A fitted model's guesses (not simulated directly).

ML-r²SCAN+rVV10 and r²SCAN run on rhombohedral potassium tetrathioantimonate in R3c finished: total integrated IR intensity = 1528 km/mol